Estimates, from a fitted model

# ML-estimated band gap [electron-volts]; ML-estimated high-frequency dielectric constant
Mo₀.₁₄W₀.₈₆S₂: 2.1 11.4
RuSi₀.₃₂Ge₀.₆₈: 0.21 28.1
Mn0.9978Ho0.0022S (Fm-3m): 3.0 7.3
Pb₀.₉₅Mg₀.₀₅F₂: 5.6 3.23
B₄P₄Pb: 1.4 10.4
Li₀.₉₆Na₀.₀₄InSi₂O₆ (C2/c): 5.8 2.83
K₂O₆PbTe₂: 3.4 3.76
As₂GaK₂Pt: 0.67 8.8
ClHo₂₁Rb₆Te₃₄: 1.3 6.9
Eu₃N₃OTa: 1.1 8.5
PPtS (Pbcn): 1.2 12.7
Ba₄CdLiN₅Zn₂: 1.2 6.6
Cs₂O₁₃Ti₆: 3.3 4.64
PbS₂ (P4₂/mnm): 1.1 11.0
Ba₂InLaTe₅: 1.4 7.4
Ba₂N₃Ta: 2.3 5.6